Within ML-r2SCAN+rVV10, a-Zn23.2Ga17.9In3.6O55.4 (remark: a learned potential made the glass) is found to have a Young's modulus of 98 GPa.
Within ML-r2SCAN+rVV10, a-Ge19Nb11Ba2.3O67.7 (remark: a learned potential made the glass) is found to have a Young's modulus of 53 GPa.
amorphous La45Pb41Hf14 oxide was studied in ML-r2SCAN+rVV10 (remark: a learned potential made the glass), where its Young's modulus equals 54 GPa.
a-Si15.3Zr11.1B8.3O65.3 was studied in ML-r2SCAN+rVV10 (remark: a learned potential made the glass), where its Young's modulus equals 67 GPa.
Within ML-r2SCAN, cobalt-iron-niobium-boron amorphous alloy (66 at.% Co, 16 at.% Fe, 13 at.% Nb and 5 at.% B) (remark: a learned potential made the glass; the modulus is about 15% above a fully relaxed glass's) is found to have a Young's modulus of 158 GPa.
amorphous Co74Ba12Si14 was studied in ML-r2SCAN (remark: a learned potential made the glass; the modulus is about 15% above a fully relaxed glass's), where its Young's modulus equals 81 GPa.
Within ML-r2SCAN+rVV10, amorphous tungsten-selenium-sulfur (17 at.% W, 30 at.% Se and 53 at.% S) (remark: a learned potential made the glass) is found to have a Young's modulus of 19.0 GPa.
amorphous tin-magnesium-sulfur (21 at.% Sn, 4 at.% Mg and 75 at.% S) was studied in ML-r2SCAN+rVV10 (remark: a learned potential made the glass), where its Young's modulus equals 20.0 GPa.
manganese-aluminum-titanium-boron amorphous alloy (63 at.% Mn, 7 at.% Al, 3 at.% Ti and 27 at.% B) was studied in ML-r2SCAN (remark: a learned potential made the glass; the modulus is about 15% above a fully relaxed glass's), where its Young's modulus equals 155 GPa.
amorphous germanium-antimony-tellurium-sulfur (5 at.% Ge, 12 at.% Sb, 80 at.% Te and 3 at.% S) was studied in ML-r2SCAN+rVV10 (remark: a learned potential made the glass), where its Young's modulus equals 20.0 GPa.
amorphous Cu69La31 oxynitride with 17% N was studied in ML-r2SCAN+rVV10 (remark: a learned potential made the glass), where its Young's modulus equals 71 GPa.
Within ML-r2SCAN+rVV10, amorphous tin-selenium-sulfur (37 at.% Sn, 56 at.% Se and 7 at.% S) (remark: a learned potential made the glass) is found to have a Young's modulus of 25.1 GPa.
a-Ga27.8In8.6Zn4.5O59.1 was studied in ML-r2SCAN+rVV10 (remark: a learned potential made the glass), where its Young's modulus equals 112 GPa.
Within ML-r2SCAN, aluminum-calcium amorphous alloy (57 at.% Al and 43 at.% Ca) (remark: a learned potential made the glass; the modulus is about 15% above a fully relaxed glass's) is found to have a Young's modulus of 42.3 GPa.
a-Ba35.5Mg14.5O50 was studied in ML-r2SCAN+rVV10 (remark: a learned potential made the glass), where its Young's modulus equals 46.6 GPa.
a-Ta21.4Ti8.3O70.2 was studied in ML-r2SCAN+rVV10 (remark: a learned potential made the glass), where its Young's modulus equals 97 GPa.